Machine-learning estimates, not calculations

With ML-predicted HSE06, we obtain for P occupying one Si site with an extra C atom between lattice sites as its nearest neighbour in c-Si (remark: shallow levels aren't counted) a location of ε(0/-1) above the valence band edge of 0.89 eV.
Calculations on selenium on the nitrogen site next to the nitrogen vacancy in β-Si3N4 with ML-HSE06 yield a binding energy (Fermi level at the conduction band's bottom) of 1.01 eV.
With surrogate r2SCAN, we obtain for interstitial C, q = +2 in zinc-blende ZnTe an activation energy for migration of 0.74 eV.
Calculations on the Nb_In-Be_i complex in InGaZnO4 [P2/m] (an ordered alloy) with ML-predicted HSE06 yield a binding energy (positive if they attract) (Nb_In(+2) + Be_i(+2) → Nb_In–Be_i(+4)) of -1.13 eV.
With ML-HSE06, we obtain for Sb on C's site next to interstitial Cu in 3C-SiC an association energy for Sb_C(+1) + Cu_i(+1) → Sb_C–Cu_i(+2) of -0.27 eV.
With ML-r2SCAN, we obtain for Fe_int with charge +3 in ZnO [P63mc] (wurtzite) an activation energy for migration of 0.86 eV.
Calculations on a complex of Ni at a W site and interstitial Cu in 2H-WSe2 [P63/mmc] with estimated HSE06 yield a binding energy of the complex formed via Ni_W(-2) + Cu_i(+1) → Ni_W–Cu_i(-1) of 1.05 eV.
Calculations on Au migration by the interstitial mechanism in ZrO2 [P21/c] (monoclinic, charge +1) with ML-predicted HSE06 yield a migration energy of 2.04 eV.
Calculations on a single W atom replacing Si with one Y atom in place of a host Hf atom as its nearest neighbour in hafnon (HfSiO4) with surrogate HSE06 yield a fixed-charge binding energy (q = 0) of 0.43 eV.
With ML-predicted HSE06, we obtain for interstitial W atoms [+3] in AlAs (zinc-blende) a long-range migration barrier of 1.82 eV.
Calculations on Re on Ge's site next to interstitial Fe in zinc-blende SiGe [F-43m] (an ordered alloy) with ML-estimated HSE06 (remark: shallow levels aren't counted) yield a transition level above valence band (+3/+2) of 0.05 eV.
With surrogate HSE06, we obtain for a complex of Ni occupying one La site and C at a site normally held by O at nearest-neighbour separation in hexagonal La2O3 [P-3m1] a pair binding energy (C_O(0) + Ni_La(-1) → C_O–Ni_La(-1)) of 1.47 eV.
With estimated HSE06, we obtain for a nearest-neighbor pair of a Ni_i interstitial and a Cu vacancy in Cu2O [Pn-3m] a binding energy (positive if they attract) (between neutral defects) of 2.56 eV.
Calculations on a zirconium atom occupying a tin site beside a tellurium atom occupying an oxygen site in litharge-type SnO with estimated HSE06 yield a neutral complex dissociation energy of 0.1 eV.
With ML-HSE06, we obtain for a vacancy left by a missing O atom and the V_Mg defect side by side in rock-salt MgO a reaction energy gain for v_Mg(-1) + v_O(+2) → v_Mg–v_O(+1) of 1.86 eV.
With estimated HSE06, we obtain for a complex of a single S atom replacing O and the B_Ga substitutional defect at nearest-neighbour separation in beta-Ga2O3 a binding energy for all-neutral constituents of 0.69 eV.